Rough figures, taken from calculations and perturbed at random.

Checked the approximate HSE06 pairing energy (isolated defects minus complex) for n-type limit, EF = Ec for the bromine–vacancy complex (Br_Te–Va_Cd) in zinc-blende cadmium(II) telluride (F-43m, No. 216) and got about 1.2 eV.
[approximate HSE06] The pairing energy (isolated defects minus complex) for (Ga_Si–S_O)^{-} formed from Ga_Si^{-} + S_O^{0} for the gallium–sulfur complex (Ga_Si–S_O) in α-quartz silicon dioxide (P3_221, No. 154) is 0.48 eV.
Within approximate HSE06, the pairing energy (isolated defects minus complex) for EF = Ev + Eg/2 for Se on As's site next to Te on As's site in zinc-blende GaAs (F-43m) comes to about -0.38 eV.
Estimated pairing energy (isolated defects minus complex) for (Ge_Si–Va_O)^{-} formed from Ge_Si^{-} + Va_O^{0} for the germanium–vacancy complex (Ge_Si–Va_O) in quartz (silicon dioxide) (P3_221, No. 154) (approximate PBE0): about 1.68 eV.
